Machine-learning estimates, not calculations

1. GaP, diffusion of interstitial Ta, q = +1: ML-predicted DFT (r2SCAN) migration barrier 1.64 eV
2. CoSi2 (Fm-3m, No. 225), migration of the S_Co–v_Co pair, fluorite-type: ML-estimated DFT (r2SCAN) migration barrier 3.1 eV
3. AlAs (F-43m), Co migration by the interstitial mechanism, zinc-blende, charge +1: ML-hybrid DFT (HSE06) migration barrier 0.69 eV
4. SiC (P6_3mc, No. 186), migration of the Cr_Si–v_Si pair, 4H, q = 0: ML-predicted DFT (r2SCAN) migration barrier 5.28 eV